{"compound": "Mn2TiO4 (manganese orthotitanate)", "space_group": "Pbca", "method": "ML-hybrid DFT (HSE06)", "estimated bandgap [eV]": 2.74}